Estimated by a model fitted to DFT

surrogate HSE06 gives Au on Si's site next to O on Si's site in 4H-SiC (remark: shallow levels aren't counted) a transition level above valence band (-2/-3) of 2.97 eV.

surrogate HSE06 gives the B_Si-Ti_Si pair in sinoite (Si2N2O) (remark: shallow levels aren't counted) a transition level above valence band (+1/0) of 0.31 eV.

surrogate HSE06 gives a nearest-neighbor pair of F at an O site and a Cu atom occupying a Zr site in monoclinic ZrO2 (remark: shallow levels aren't counted) a transition level above valence band (-1/-2) of 2.8 eV.

ML-estimated HSE06 predicts that substitutional carbon on the oxygen sublattice next to tellurium at an oxygen site in tetragonal GeO2 (remark: shallow levels aren't counted) has a transition level for 0/-1 relative to the VBM of 3.15 eV.

ML-predicted HSE06 gives the 1NN complex of a single Ag atom replacing Hf with P on the O sublattice in monoclinic HfO2 in P21/c (remark: shallow levels aren't counted) a ε(+4/+2) above the valence band maximum of 1.85 eV.

surrogate HSE06 gives Re substituting for Hf adjacent to Ga occupying one Hf site in hafnon (HfSiO4) (remark: shallow levels aren't counted) a E(-3/-4) − E_VBM of 6.81 eV.

ML-predicted HSE06 predicts that Sc on the Mg site next to interstitial C in rock-salt MgO (remark: shallow levels aren't counted) has a transition level for +1/0 relative to the VBM of 3.95 eV.

ML-estimated HSE06 gives interstitial Cr beside a Se atom occupying a Si site in silicon (remark: shallow levels aren't counted) a +1/0 level, VBM-referenced of 1.03 eV.

estimated HSE06 predicts that Sr at an Al site next to an extra, interstitial K atom in wurtzite AlN (remark: shallow levels aren't counted) has a position of the +2/+1 level above the VBM of 0.31 eV.

ML-predicted HSE06 predicts that an interstitial Ni atom and the Cu interstitial side by side in bixbyite Y2O3 (remark: shallow levels aren't counted) has a ε(+4/+3) − E_V of 1.17 eV.

surrogate HSE06 predicts that Ge at a site normally held by In paired with La on the In sublattice at nearest-neighbour distance in bixbyite In2O3 in Ia-3 (remark: shallow levels aren't counted) has a transition level above valence band (+2/+1) of 0.26 eV.

surrogate HSE06 gives a nearest-neighbor pair of iodine replacing an oxygen atom and a Ga_Ti substitution in tetragonal SrTiO3 (remark: shallow levels aren't counted) a transition level above valence band (+2/0) of 0.82 eV.

surrogate HSE06 gives the B-on-Ga substitution in the first coordination shell of the F_As substitutional defect in In0.5Ga0.5As, with In and Ga in alternate (001) planes (the real alloy is mostly random) (remark: shallow levels aren't counted) a +2/0 level, VBM-referenced of 0.49 eV.

ML-estimated HSE06 gives a vacancy of Zn next to interstitial F in zinc-blende ZnSe (remark: shallow levels aren't counted) a -1/-2 ionization level above the VBM of 1.27 eV.

ML-predicted HSE06 gives substitutional tantalum on the gallium sublattice beside substitutional sulfur on the oxygen sublattice in β-Ga2O3 in C2/m (remark: shallow levels aren't counted) a thermodynamic charge transition level (+6/+4) from the valence band of 0.76 eV.

ML-HSE06 predicts that the Sc-on-C substitution immediately neighbouring the Si-on-C substitution in C in Fd-3m (remark: shallow levels aren't counted) has a +1/0 thermodynamic level (from VBM) of 2.56 eV.

estimated HSE06 gives a single H interstitial and Re occupying one Al site side by side in α-Al2O3 (remark: shallow levels aren't counted) a position of the 0/-1 level above the VBM of 5.44 eV.

ML-HSE06 predicts that Nb on Zr's site next to Ta on Zr's site in ZrSiO4 in I41/amd (remark: shallow levels aren't counted) has a thermodynamic charge transition level (+1/0) from the valence band of 4.93 eV.

surrogate HSE06 predicts that the Ag_W substitutional defect as a nearest neighbour of Ta substituting for W in 2H-WSe2 in P63/mmc (remark: shallow levels aren't counted) has a position of the +1/0 level above the VBM of 0.01 eV.

surrogate HSE06 gives the 1NN complex of a single F atom replacing As with the As monovacancy in zinc-blende BAs (remark: shallow levels aren't counted) a thermodynamic +1/0 level above the valence band of 0.91 eV.

ML-estimated HSE06 gives a complex of an As_O substitution and titanium in place of one lanthanum atom in hexagonal La2O3 (remark: shallow levels aren't counted) a ε(+8/+6) above the valence band maximum of 0.87 eV.